Neural-network predictions (not simulated directly).

Within ML-r2SCAN+rVV10 with HSE06 band edges, a SrMoO4 (001) [I41/a]/GeO2 (10-11) [P3121] stack is found to have a VBO (film − the substrate) of 0.42 eV.